These calculated values have been blurred a little, so none is exact

Formula, Symmetry, Case, Method, Remark, Result
diamond cubic Si, Fd-3m, pair made of a substitutional Sn impurity and a C interstitial defect, approximate HSE06, -, charge-state transition level (0/+) referenced to the VBM 0.03 eV
hexagonal GaN, -, pair made of a substitutional As impurity at the N site and a substitutional O impurity at the N site, approximate HSE06, -, association energy (energy cost of separating the pair) for neutral defects 0.09 eV
monoclinic Ga2O3, -, gallium–oxygen divacancy, approximate HSE06, v_Ga–v_O can rearrange into a lower defect; v_Ga can rearrange into a lower defect, association energy (energy cost of separating the pair) for (Vac_Ga-Vac_O) (q = -1) formed from Vac_Ga (q = -3) + Vac_O (q = +2) 3.26 eV
monoclinic ZrO2, P21/c, pair made of an O interstitial and an O interstitial, approximate HSE06, O_i–O_i(0) is lower with its parts further apart, association energy (energy cost of separating the pair) for neutral defects -0.2 eV
monoclinic HfZrO4, Pc, "pair made of a substitutional Ga impurity at the Hf site and a substitutional Ga impurity at the Hf site, ordered alloy phase", approximate HSE06, the host may rearrange around Ga_Hf–Ga_Hf(0), charge-state transition level (2-/0) referenced to the VBM 2 eV
3C-GaP, -, pair made of a substitutional N impurity at the P site and a H interstitial defect, approximate HSE06, -, association energy (energy cost of separating the pair) for E_F at the CBM 0.7 eV
4H-SiC, P63mc, Sc on Si's site next to a vacancy of Si, approximate HSE06, Sc_Si–v_Si(-1) can rearrange into a lower defect; Sc_Si–v_Si can rearrange into a lower defect; v_Si can rearrange into a lower defect, association energy (energy cost of separating the pair) for (Sc_Si-Vac_Si) (q = -1) formed from Sc_Si (q = -1) + Vac_Si (q = 0) -0.17 eV
α-quartz SiO2, P3221, "Cu interstitial migration, +1 charge state", approximate HSE06, -, migration energy barrier along the [0 0 1] direction 0.01 eV
rutile SnO2, P42/mnm, Al on Sn's site next to Sb on Sn's site, approximate HSE06, -, association energy (energy cost of separating the pair) for (Al_Sn-Sb_Sn) (q = 0) formed from Al_Sn (q = -1) + Sb_Sn (q = +1) 0.2 eV
rhombohedral LaAlO3, R-3c, pair made of a substitutional Ca impurity at the La site and a substitutional N impurity at the O site, approximate HSE06, -, association energy (energy cost of separating the pair) for (Ca_La-N_O) (q = +3) formed from Ca_La (q = -1) + N_O (q = +4) 1.81 eV
monoclinic HfO2, -, pair made of a substitutional In impurity at the Hf site and a Li interstitial defect, approximate HSE06, -, association energy (energy cost of separating the pair) for (In_Hf-Li_i) (q = 0) formed from In_Hf (q = -1) + Li_i (q = +1) 0.45 eV
rock-salt TiN, Fm-3m, Vac_Ti-mediated Ni_Ti diffusion, approximate r²SCAN, -, migration barrier for 3D percolation 2.63 eV